{"compound": "Cs₂AcPu₃O₁₂", "space_group": "C2/m, No. 12", "method": "ML-r²SCAN+U", "estimated E_gap [eV]": 1.12}
{"compound": "Fe₂Mn₄N", "space_group": "Cmmm, No. 65", "method": "ML-DFT (r2SCAN)", "heat of formation [eV per atom]": -0.15}
{"compound": "Al₃Si₂B₁₃C₂", "space_group": "R3̄m, No. 166", "method": "ML-DFT (r2SCAN)", "modulus of rigidity (G) [GPa]": 148}
{"compound": "amorphous Nb₇₀Ta₇B₂₃ (at.%)", "method": "ML-DFT (r2SCAN)", "remark": "a learned potential made the glass", "ΔE_f [eV per atom]": -0.09}
{"compound": "Ag6As2Se2S3O3", "space_group": "P3", "method": "ML-DFT (r2SCAN)", "static dielectric constant": 11.5}
{"compound": "ordered Lu₄Hf₀.₅Zr₀.₅Mo₃O₁₄", "space_group": "C2/c, No. 15", "method": "ML-r²SCAN+U and HSE06", "electronic dielectric constant": 5.21}
{"compound": "LiUCo₂B₈", "space_group": "Pmc2₁, No. 26", "method": "ML-DFT (r2SCAN)", "direction-averaged coefficient of linear thermal expansion (CLTE) at 300 K [ppm/°C]": 7.4}
{"compound": "TmRhO₃", "space_group": "Pnma, No. 62", "method": "ML-r²SCAN+U and HSE06", "electronic dielectric constant": 6.17}
{"compound": "Fm-3m Ca(100) on Pmc21 AlInN2(010) [wurtzite (10-10)]", "method": "ML-r²SCAN+rVV10 with HSE06 band edges", "remark": "this method failed a lab check", "Schottky barrier to the conduction band [eV]": 0.74}
{"compound": "scheelite-type HfGeO₄(001) with an Y(0001) overlayer", "method": "ML-r²SCAN+rVV10", "remark": "this method failed a lab check", "interface separation energy [J/m2]": 3.18}
{"compound": "Ta2RuSi", "space_group": "P42/n", "system": "(210) surface", "method": "ML-RPBE", "RPBE-calculated nitrogen adsorption energy ΔE_N* [eV]": -1.74}
{"compound": "GaAs0.8125P0.1875/InP on AlP(001)", "method": "ML-HSE06 + SOC", "remark": "this method failed a lab check", "conduction-band edge of InP above that of GaAs₀.₈₁₂₅P₀.₁₈₇₅ [eV]": -0.47}
{"compound": "amorphous Sb₁₀Se₄S₈₆ (at.%)", "method": "ML-DFT (r2SCAN)", "remark": "a learned potential made the glass", "static relative permittivity ε_r": 6.97}
{"compound": "Ca2B5O9Cl·H2O", "space_group": "P1", "method": "ML-DFT (r2SCAN)", "estimated E_gap [eV]": 6.08}
{"compound": "TbFeSi₂", "space_group": "Cmcm, No. 63", "method": "ML-DFT (r2SCAN)", "K_0 [GPa]": 114}
{"compound": "Ir (iridium)", "space_group": "Fm3̄m, No. 225", "system": "dilute Zr impurity", "method": "ML-DFT (r2SCAN)", "heat of solution ΔH_sol from the pure element [eV]": -2.32}
{"compound": "Ca2NdAlO5", "space_group": "P21", "method": "ML-DFT (r2SCAN)", "static dielectric constant": 18.2}
{"compound": "Ba₂Pt₆BP(112̄0) surface", "space_group": "R3̄m, No. 166", "method": "an ML model of the study of adsorption in HSE06 (starting from r²SCAN's structures)", "ΔE_H* (HSE06) [eV]": -0.73}
{"compound": "Y₁₅GaO₁₆(O₂)₈", "space_group": "Cm, No. 8", "method": "ML-DFT (r2SCAN)", "K_0 [GPa]": 148}
{"compound": "ZnSc₃S₆", "space_group": "R3, No. 146", "system": "S diffusing interstitially, path: the easiest", "method": "ML-r²SCAN on a learned potential's paths", "diffusion barrier [eV]": 0.61}
{"compound": "Rb₄CaEuCl₈", "space_group": "P2₁/c, No. 14", "method": "ML-r²SCAN+rVV10", "hole effective mass m_h* [m_e]": 48}
{"compound": "Mn₃TiSb₂(PO₄)₆", "space_group": "P1, No. 1", "method": "ML-r²SCAN+U", "modulus of rigidity (G) [GPa]": 29.8}
{"compound": "AgCu₂F₆", "space_group": "P2₁/c, No. 14", "method": "ML-DFT (r2SCAN)", "effective mass of electrons [m_e]": 7.9}
{"compound": "Mg₂Zr₃O₈", "space_group": "C2/m, No. 12", "method": "ML-r²SCAN+rVV10, averaged at 300 K", "average hole effective mass [m_e]": 3.01}
{"compound": "amorphous Si₀.₈₂P₀.₁B₀.₀₈O₁.₈₃N₀.₁₂", "method": "ML-r²SCAN with HSE06's shift", "remark": "a learned potential made the glass; this method failed a lab check", "estimated Tauc gap [eV]": 7.06}
{"compound": "amorphous Si₁₀Te₇₄Se₁₂S₄ (at.%)", "method": "ML-r²SCAN+rVV10", "remark": "a learned potential made the glass", "volumetric mass density [g/cc]": 5.10}
{"compound": "CrNb on top of a-Al₂O₃", "method": "ML-DFT (r2SCAN)", "remark": "a learned potential made the glass; this method failed a lab check", "WF_eff [eV]": 3.85}
{"compound": "Sc2Ni5HfCu2", "space_group": "P4/mbm", "method": "ML-DFT (r2SCAN)", "plasma energy [eV]": 3.44}
{"compound": "Sr₃Ni₂O₆", "space_group": "R3̄c, No. 167", "system": "Ni/Sr site exchange, charge: 0", "method": "ML-r²SCAN+U", "energy cost of swapping two nearby atoms [eV]": 3.16}
{"compound": "film of Ca₃Ti₂O₇(100) [Cmc2₁] on Pt₂Si(112) [I4/mmm]", "method": "ML-r²SCAN+rVV10", "remark": "this method failed a lab check", "work of separation per unit area [J/m2]": 1.24}
{"compound": "amorphous As₃₈Sb₁₀Te₅₂ (at.%)", "method": "an ML model of a learned potential", "volumetric mass density [g/cc]": 5.54}
{"compound": "Ti₃Ni₃As₂", "space_group": "I4₁/amd, No. 141", "method": "ML-DFT (r2SCAN)", "resistivity ρ at 300 K [micro-ohm cm]": 93}